Rough figures, taken from calculations and perturbed at random.

Applied to N_P at the In0.5Al0.5P/In0.5Ga0.5P(001) interface (sheet concentration of 1.55×10¹⁴ atoms/cm²), approximate r²SCAN gives the band offset shift (In0.5Al0.5P − In0.5Ga0.5P) as 0.02 eV.
The approximate HSE06 prediction for the change in the band offsets of GaAs relative to Ge of the oxygen interstitial defect at the interface formed by GaAs on the (001) face of germanium (sheet concentration of 1.55×10¹⁴ atoms/cm²) (remark: a nearly equal site gives another shift) is 0.07 eV.
The change in the band offsets of GaAs relative to Ge obtained with approximate HSE06 for Si substituting for Ge at the interface between GaAs and the Ge(001) substrate (sheet concentration of 1.55×10¹⁴ atoms/cm²) is about 0.0 eV.
With the approximate HSE06 functional, the band offset shift (In0.25Ga0.75As − GaAs) for B in place of Ga or In at the interface of In0.25Ga0.75As on GaAs(001) (1.56×10¹⁴ per cm²) works out to -0.01 eV.
The approximate r²SCAN number for the change in the band offsets of GaAs relative to Ge of Se substituting for Ge at the interface between GaAs and the Ge(001) substrate (sheet concentration of 1.55×10¹⁴ atoms/cm²) is about 0.4 eV.
With approximate r²SCAN, the change in the band offsets of GaP relative to Si for N substituting for Si at the interface between GaP and the Si(001) substrate (sheet concentration of 1.69×10¹⁴ atoms/cm²) (remark: another sort of site lies lower) is about -0.01 eV.
[approximate r²SCAN] The band offset shift (Al0.5Ga0.5As − GaAs) for B in place of Al or Ga at the interface of Al0.5Ga0.5As on GaAs(001) (1.56×10¹⁴ per cm²) is about -0.01 eV.
Our approximate HSE06 estimate of the band offset shift (In0.25Ga0.75N − GaN) for a substitutional Fe impurity (Ga or In site) at the In0.25Ga0.75N/GaN(0001) interface (sheet concentration of 2.85×10¹⁴ atoms/cm²) (remark: a nearly equal site gives another shift) is about -0.04 eV.
In the case of a substitutional Sc impurity (Ga or In site) at the In0.25Ga0.75As/GaAs(001) interface (sheet concentration of 1.56×10¹⁴ atoms/cm²), the band offset shift (In0.25Ga0.75As − GaAs) from approximate r²SCAN is about 0.00 eV.
The approximate r²SCAN value of the band offset shift (Al0.25Ga0.75As − GaAs) for a substitutional B impurity (Al or Ga site) at the Al0.25Ga0.75As/GaAs(001) interface (sheet concentration of 0.78×10¹⁴ atoms/cm²) is 0.0 eV.
Based on approximate r²SCAN, the change in the band offsets of Si0.5Ge0.5 relative to Si for Si0.5Ge0.5 on (001) Si with N substitution for either Ge or Si at the interface (sheet concentration of 1.69×10¹⁴ atoms/cm²) (remark: another sort of site lies lower; the alloy is an ordered stand-in) is estimated at about 0.0 eV.
Q: What is the approximate HSE06 band offset shift (AlAs − GaAs) for a substitutional Sc impurity (Al or Ga site) at the AlAs/GaAs(001) interface (sheet concentration of 1.56×10¹⁴ atoms/cm²)? A: about 0.04 eV.
Question: For the Ge/Si0.25Ge0.75(001) heterojunction with an interfacial Ge or Si atom replaced by C (sheet concentration of 1.59×10¹⁴ atoms/cm²) (remark: the alloy is an ordered stand-in), what is the change in the band offsets of Ge relative to Si0.25Ge0.75 in approximate HSE06? Answer: 0.0 eV.
Approximate HSE06 band offset shift (In0.25Ga0.75As − GaAs) for Bi_As at the In0.25Ga0.75As/GaAs(001) interface (sheet concentration of 1.56×10¹⁴ atoms/cm²): about 0.00 eV.
Within the approximate r²SCAN approximation, the band offset shift (In0.25Ga0.75N − GaN) for a substitutional Cd impurity (Ga or In site) at the In0.25Ga0.75N/GaN(0001) interface (sheet concentration of 2.85×10¹⁴ atoms/cm²) (remark: a nearly equal site gives another shift) takes the value about 0.20 eV.
The entry for Pb in place of Ge or Si at the interface of Si0.75Ge0.25 on Si(001) (1.69×10¹⁴ per cm²) (remark: the alloy is an ordered stand-in) records the approximate r²SCAN change in the band offsets of Si0.75Ge0.25 relative to Si as about 0.0 eV.
The approximate HSE06 prediction for the change in the band offsets of Si0.75Ge0.25 relative to Si of N in place of Ge or Si at the interface of Si0.75Ge0.25 on Si(001) (1.69×10¹⁴ per cm²) (remark: another sort of site lies lower; the alloy is an ordered stand-in; a nearly equal site gives another shift) is 0.05 eV.
